Neural-network predictions for known or invented materials (not first-principles results)

When tetragonal MoTa4V (#123) is calculated with ML-r²SCAN, the ħω_p is 4.91 eV.

We ran ML-r²SCAN on orthorhombic ordered CaGa0.75Al0.25 (#25) and found that its ħω_p is 3.52 eV.

When tetragonal ordered In0.5Ga0.5Pb (#129) is calculated with ML-r²SCAN, the ħω_p is 7.34 eV.

When orthorhombic GaRu5Ti6 (#71) is calculated with ML-r²SCAN, the ħω_p is 2.78 eV.

When ThNi2P2 (C2/m) is calculated with ML-r²SCAN, the ħω_p is 3.09 eV.

When monoclinic Al6Ga2Mg (#12) is calculated with ML-r²SCAN, the ħω_p is 9.38 eV.

When tetragonal Cu3Fe2Ta (#115) is calculated with ML-r²SCAN, the ħω_p is 3.43 eV.

We ran ML-r²SCAN on tetragonal Ge2OsTi2 (#127) and found that its ħω_p is 2.39 eV.